# Surrogate-model predictions for known or invented materials (not first-principles results)

ScTi₃P₄ (space group P2/c)
functional: ML-DFT (r2SCAN)
average volume per atom: 16.2 A^3/atom

MgPNS₂ (space group Pna2₁)
functional: ML-r2SCAN+rVV10
average volume per atom: 18.0 A^3/atom

MgMnSnF6 (space group P63/mmc)
functional: ML-r2SCAN+U
average volume per atom: 14.1 A^3/atom

CsTi₉N₁₂ (space group Amm2)
functional: ML-DFT (r2SCAN)
average volume per atom: 13.4 A^3/atom

Sr₂In₃Ga₁₃P₁₆ (space group P2₁3)
functional: ML-r2SCANh
average volume per atom: 21.5 A^3/atom

Ba₂Y₃ZnF₄ (space group P4̄m2)
functional: ML-DFT (r2SCAN)
average volume per atom: 23.6 A^3/atom

Si₆As₅(PAs₄)₅ (space group P1)
functional: ML-DFT (r2SCAN)
average volume per atom: 24.7 A^3/atom

CaLa₂As₃ (space group P3̄m1)
functional: ML-r2SCAN+rVV10
average volume per atom: 28.6 A^3/atom

Na₃TaO₄ (space group C2/c)
functional: ML-hybrid DFT (HSE06)
average volume per atom: 12.2 A^3/atom

Ti₅Re₄B₂ (space group Cmmm)
functional: ML-DFT (r2SCAN)
average volume per atom: 13.4 A^3/atom

TiAg₂Al₂ (space group I4/mmm)
functional: ML-MS2
average volume per atom: 16.4 A^3/atom

Sr₅Ag₂Sb₁₂Au₅ (space group C2/m)
functional: ML-DFT (r2SCAN)
average volume per atom: 28.0 A^3/atom